Surrogate-model predictions

| Crystal | Functional | Remark | W_sep [J m-2] |
|---|---|---|---|
| body-centered cubic Mo(110)/trigonal Ti6O(10-10) interface | ML-estimated r2SCAN+rVV10 | - | 4.4 |
| Fm-3m NiSi2(110) on I4/mmm Y2BiO2(001) | ML-estimated r2SCAN+rVV10 | - | 2.6 |
| tetragonal Ti5Se4(100)/Chevrel-phase Mo3Te4(10-11) interface | ML-estimated r2SCAN+rVV10 | - | 0.7 |
| SrHfO3(001) (orthorhombic perovskite structure)–La(001) interface | ML-estimated r2SCAN+rVV10 | this method failed a lab check: a work of adhesion's change between two substrates | 1.4 |
| tetragonal Sn(100)/tetragonal ZrAl3(001) interface | ML-estimated r2SCAN+rVV10 | - | 1.9 |
| ε-Cu15Si4(100)/hexagonal MoP(10-10) interface | ML-estimated r2SCAN+rVV10 | - | 2.4 |
| monoclinic Ta2O5(100)/rhombohedral CaPdF6(01-12) interface | ML-estimated r2SCAN+rVV10 | - | 1 |
| Fm-3m Au(111) on Fm-3m Co2MnAl(111) | ML-estimated r2SCAN+rVV10 | - | 3.3 |